# Predictions of a model fitted to DFT for known or invented materials

crystal, space group, system, method, remark, result
MoO2(100) with an Ir(111) overlayer, -, -, ML-r2SCAN+rVV10, this method failed a lab check, reversible work per unit area to separate the interface into two free surfaces 1.89 J m-2
Mg3Ta2NiO10, P-1, -, ML-HSE, -, estimated band gap 2.37 eV
hexagonal MoTe2(0001) with an orthorhombic BaPd(111) overlayer, -, -, ML-r2SCAN+rVV10, this method failed a lab check, work per unit area to separate the interface into two free surfaces 0.73 J m-2
Ta2AlC in contact with β-Ga2O3(100), -, -, ML-r2SCAN with HSE06 band edges, this method failed a lab check, Schottky barrier height for electrons 0.10 eV
Zr5PtZn4, P4/mmm, -, ML-r²SCAN, -, B0 123 GPa
amorphous 48.6Al2O3-31.5Ta2O5-19.8SiO2 (mol%), -, -, ML-r²SCAN, a learned potential made the glass, estimated band gap including tail states 3.83 eV
Y2Pt2Al, No. 15, -, ML-r²SCAN, -, plasma energy ħω_p 3.01 eV
Hg in hcp Co at 600 K, -, -, ML-r²SCAN, -, free energy of solute segregation to grain boundaries -0.63 eV
cubic LaPd3(110)/orthorhombic BiVO4(010), -, -, ML-r2SCAN+rVV10 with HSE06 band edges, this method failed a lab check, Schottky barrier height for electrons 0.38 eV
lithium yttrium tungstate, No. 82, -, "ML-r2SCAN+rVV10, averaged at 300 K", -, ⟨mh*⟩ 3.4 m_e
Cu2MgSiSeS3, No. 8, "H interstitial (H_i), growth conditions most conducive to defect formation", ML-r2SCAN with HSE06 band edges, further charges may be stable, defect formation energy E^f for a mid-gap Fermi level 1.87 eV
potassium hexafluoropalladate(IV), No. 164, -, ML-HSE, -, ε∞ 2.40
Ni2B on 6H-SiC(000-1), -, -, ML-r²SCAN, -, interfacial energy γ 1.72 J m-2
Sr2RhPtZn6, No. 166, -, ML-r²SCAN, -, shear modulus G 23.5 GPa
PrMnB4, No. 139, "neutral B vacancy (V_B), boron-rich environment", ML-r²SCAN, -, formation enthalpy 2.31 eV
interface of PbSnO3 with LaSc0.75In0.25O3 on a (001) KTaO3 substrate, -, -, an ML model of a dielectric-dependent hybrid+SOC, this method failed a lab check, conduction band offset (second layer relative to the first layer) 2.89 eV